Properties predicted by machine learning for known or invented materials (not calculations):

According to ML-HSE06 + SOC, the InAs–Al$_{0.75}$Ga$_{0.25}$As$_{0.1875}$Sb$_{0.8125}$ heterointerface, pseudomorphic on InAs(001) (remark: this method failed a lab check) has a valence band offset ΔE$_{v}$ (positive if lower in Al$_{0.75}$Ga$_{0.25}$As$_{0.1875}$Sb$_{0.8125}$) of -0.2 eV.
At the ML-r2SCAN level, the (010) facet of Lu$_{3}$PtC [Imma, No. 74] shows a surface formation energy of 1.4 J/m2.
According to ML-r²SCAN+rVV10 with HSE06 band edges, Ba substituting for Cs in Cs$_{2}$NaErCl$_{6}$ [Fm$\bar{3}$m, No. 225] (remark: further charges may be stable; 4f levels left out) has a donor level (0/1+) above E$_{v}$ of 5.7 eV.
At the ML-r²SCAN+rVV10 level, TiHTeBr [R3m, No. 160] shows a formation energy of -0.9 eV per atom.
At the ML-r2SCAN level, SrSm$_{2}$Sc$_{2}$O$_{7}$ [I4/mmm, No. 139] shows a low-frequency dielectric constant of 41.
At the ML-r2SCAN level, MgIn$_{4}$Ge$_{6}$Te$_{16}$ [Ama2, No. 40] shows a shear modulus G of 10 GPa.
According to ML-r²SCAN+rVV10, Pnma SrHfO$_{3}$ (010) with a Fm$\bar{3}$m Mg$_{2}$Sn (111) overlayer (remark: this method failed a lab check) has an interfacial work of separation of 1.3 J/m2.
According to ML-r²SCAN+U, the (100) facet of Ba$_{2}$VO$_{4}$ [I4/mmm, No. 139] (from the bulk band edges) has an ionisation energy of 3.0 eV.
According to ML-r2SCAN, the Hg_Mg–Mg_Hg double antisite in Mg$_{30}$HgZnO$_{32}$ [P4/mmm, No. 123] (charge: 0) has an energy required to interchange two atoms on nearby lattice sites of 0.4 eV.
At the ML-r²SCAN with hybrid band edges level, an a-Y$_{2}$Si$_{2}$O$_{7}$/4H-SiC stack (remark: a learned potential made the glass; this method failed a lab check) shows an electron barrier height of 1.6 eV.
At the ML-r2SCAN level, Mg$_{3}$CaSb$_{2}$O$_{9}$ [C2/c, No. 15] shows an ε$_{∞}$ of 3.4.
At the ML-r²SCAN with HSE06's shift level, amorphous Ga24Ge28Si48 (remark: a learned potential made the glass; this method failed a lab check) shows an estimated Tauc bandgap E$_{g}$ of 1.1 eV.